Neural-network predictions for known or invented materials (not calculations).

When Fe4CoIn3 (P4/mmm) is calculated with ML-r2SCAN, the ε2^inter(1.5 eV) is 20.9. When V2FeZr2 (Immm) is calculated with ML-r2SCAN, the ε2^inter(1.5 eV) is 32.2. When La2VZnN (P4/mmm) is calculated with ML-r2SCAN, the ε2^inter(1.5 eV) is 23.4. We ran ML-r2SCAN on Y7Rh2Te2 (Imm2) and found that its ε2^inter(1.5 eV) is 18.2. When Zr2Cu5AlSi2 (P4/mbm) is calculated with ML-r2SCAN, the ε2^inter(1.5 eV) is 24.3. When CaInGe (C2/m) is calculated with ML-r2SCAN, the ε2^inter(1.5 eV) is 25.0. When Sr2AgGa (R3m) is calculated with ML-r2SCAN+rVV10, the ε2^inter(1.5 eV) is 13.9. When Sr3Zn5Cu2Ir (Imm2) is calculated with ML-r2SCAN, the ε2^inter(1.5 eV) is 20.0. When Mn4RhAg (P-3m1) is calculated with ML-r2SCAN, the ε2^inter(1.5 eV) is 26.9. We ran ML-r2SCAN on Hf2Rh5Rb (Pnnm) and found that its ε2^inter(1.5 eV) is 24.5. We ran ML-r2SCAN+rVV10 on Sr12Bi4Sb3As2Se2O (P2/m) and found that its ε2^inter(1.5 eV) is 2.26. When BaPt2InGe (P4/nmm) is calculated with ML-r2SCAN, the ε2^inter(1.5 eV) is 18.9. When Zr2PtRhCu2In2 (P-4m2) is calculated with ML-r2SCAN, the ε2^inter(1.5 eV) is 22.8. We ran ML-r2SCAN on Ca3Au2As (P-3m1) and found that its ε2^inter(1.5 eV) is 15.9. We ran ML-r2SCAN on Y2CuZn (P4/mmm) and found that its ε2^inter(1.5 eV) is 13.8. When HfZrAuIn (P4mm) is calculated with ML-r2SCAN, the ε2^inter(1.5 eV) is 19.3. We ran ML-r2SCAN on Ba2RuAuSi (P4/nmm) and found that its ε2^inter(1.5 eV) is 13.2. When La3Ba7Ga4 (C2/m) is calculated with ML-r2SCAN, the ε2^inter(1.5 eV) is 23.2. When ordered BaGe0.5Si1.5 (Pmm2) is calculated with ML-r2SCAN, the ε2^inter(1.5 eV) is 11.7. When Bi2Pd2Sn (Immm) is calculated with ML-r2SCAN, the ε2^inter(1.5 eV) is 30.6. When EuCaF6 (R-3) is calculated with ML-r2SCAN+U, the ε2^inter(1.5 eV) is 0.306. We ran ML-r2SCAN on RuIrGaPt (P4mm) and found that its ε2^inter(1.5 eV) is 42.7. When CaLaAu3 (Cmcm) is calculated with ML-r2SCAN, the ε2^inter(1.5 eV) is 16.8. When K4NbO4 (P-421c) is calculated with ML-r2SCAN, the ε2^inter(1.5 eV) is 0.467.